# Surrogate-model predictions for possibly hypothetical materials

Crystal	Space group	Method	Shear modulus [GPa]
As$_4$Au$_2$Ir$_4$Lu$_5$Pt$_4$Sn$_2$Tb$_4$Y$_5$	No. 82	ML-r²SCAN	47.1
CrRh4CuGa2	P4/mmm	ML-r²SCAN	86